(001) K₂NaPdF₆ surface (space group I4/mmm), from the bulk band edges | ML-r²SCAN | VBM depth below vacuum: 4.91 eV
(010) Ag₂CdCl₄ surface (space group Pbam), from the bulk band edges | ML-HSE06 | VBM depth below vacuum: 7.49 eV
(101) MgAl₂ZrAs₄ surface (space group I4̄2m), from the bulk band edges | ML-HSE06 | VBM depth below vacuum: 5.35 eV
(101) Ca₄GeN₄ surface (space group P1̄), from the bulk band edges | ML-r²SCAN | VBM depth below vacuum: 2.75 eV
(112̄0) Ag₃NWO₃ surface (space group R3c), from the bulk band edges | ML-HSE06 | VBM depth below vacuum: 5.79 eV
Cd5Te4Se (space group P3m1), (11-20) surface, from the bulk band edges | ML-HSE06 | VBM depth below vacuum: 5.67 eV
(102) SrAgSF surface (space group P4/nmm), from the bulk band edges | ML-r²SCAN | VBM depth below vacuum: 4.54 eV
(112) Ca₃Hf₂O₇ surface (space group I4/mmm), from the bulk band edges | ML-r²SCAN | VBM depth below vacuum: 4.84 eV
(112) Bi₂CdS₄ surface (space group C2/m), from the bulk band edges | ML-r2SCAN+rVV10 | VBM depth below vacuum: 5.66 eV
(010) Na₆NiO₄ surface (space group Cmc2₁), from the bulk band edges | ML-HSE06 | VBM depth below vacuum: 3.22 eV
(100) Pu₂Cl₈F surface (space group P1̄), from the bulk band edges | ML-r2SCAN+rVV10 | VBM depth below vacuum: 7.64 eV
(010) ZnGeO₃ surface (space group C2/m), from the bulk band edges | ML-r²SCAN | VBM depth below vacuum: 7.29 eV
(011) Mg₅V₁₀Sn₅Te₁₂S₈ surface (space group P1̄), from the bulk band edges | ML-HSE06 | VBM depth below vacuum: 5.08 eV
CuNbO3 (space group C2/m), (110) surface, from the bulk band edges | ML-HSE06 | VBM depth below vacuum: 7.02 eV
(201) AmOS surface (space group Cmce), from the bulk band edges | ML-HSE06 | VBM depth below vacuum: 5.17 eV
(001) CsSi₈H surface (space group P2/m), from the bulk band edges | ML-r²SCAN | VBM depth below vacuum: 1.72 eV